Properties predicted by machine learning for known or invented materials

- barium calcium indium oxide (BaCa3In6O19) [Pmma, #51]: ML-r2SCAN effective mass of electrons 0.7 m_0
- orthorhombic germanium monosulfide (100) covered by orthorhombic ScAlN2(100) [wurtzite (11-20)]: ML-r²SCAN+rVV10 with HSE06 band edges valence band step from GeS to ScAlN2 -1.3 eV
- amorphous Sc63Si37 oxide: ML-r2SCAN (remark: a learned potential made the glass) formation energy per atom -3.4 eV/atom
- Ba3Zn2In intermetallic [P4/mmm, #123]: ML-r2SCAN ħω_p 4.0 eV
- ordered PbTe0.2S0.8 [I4/m, #87], O atom occupying a S lattice site (OS): ML-r²SCAN+rVV10 with HSE06 band edges (remark: further charges may be stable) charge-state transition level (0/-) referenced to the VBM 1.2 eV
- Al0.4375Ga0.5625As0.25P0.75/In0.4375Al0.375Ga0.1875As0.75Sb0.25 on InAs(001): ML-HSE06 + SOC (remark: this method failed a lab check) valence band step from In0.4375Al0.375Ga0.1875As0.75Sb0.25 to Al0.4375Ga0.5625As0.25P0.75 -0.1 eV
- ordered Hf0.5Zr0.5Se3 [Pm, #6]: ML-r²SCAN and r²SCAN+rVV10 total (electronic + ionic) dielectric constant 13
- Sr2Cr4Al5 intermetallic [Ibam, #72], chromium–strontium anti-site defect pair, charge: 0: ML-r2SCAN defect formation energy E_form of a closely spaced antisite pair 2.4 eV
- (001)-oriented Zr4Mo3C2N2 surface [I4/mmm, #139]: ML-r2SCAN E_vac − EF 2.5 eV
- potassium palladium sulfide (K2PdS2) [Immm, #71], (112) surface, from the bulk band edges: ML-r²SCAN+rVV10 ionisation energy 4.6 eV
- germanium (Ge) [P63/mmc, #194], substitutional Mg impurity (MgGe): ML-r²SCAN with HSE06 band edges (remark: further charges may be stable) charge-state transition level (0/-) referenced to the VBM 0.0 eV
- barium gallium selenide (Ba2GaSe5) [C2/m, #12]: ML-r2SCAN total (electronic + ionic) dielectric constant 14